{"formula": "interface between Re(0001) and Mg-terminated cubic perovskite-structured KMgF3(001)", "xc": "ML-r2SCAN+rVV10 with HSE06 band edges", "n-type SBH [eV]": 4.7}